Estimates, from a fitted model

For each compound: ML-estimated volume per atom [Å³]; ML-estimated highest phonon frequency [cm^-1]
Rb2IrSeO6 = 16.21 888
PZn₂ = 18.10 307
TbNa₇Si₆O₁₇ = 13.32 1077
Ni₀.₉₇Co₀.₀₃Ta₂O₆ = 11.26 886
ZrB0.1Mo1.9 = 17.69 390
Ni₃K₂H₆S₃O₁₆ = 10.62 2713
SrCu9P4 = 14.33 338
Rh₈Eu₃P₆ = 16.22 401